# Estimates from a network trained on simulations for real and hypothetical materials (not first-principles results)

When MgAu(110) covered by NbAs$_2$(10$\bar{1}$) is calculated with ML-r2SCAN+rVV10 (remark: this method failed a lab check), the separation work is 1.42 J/m².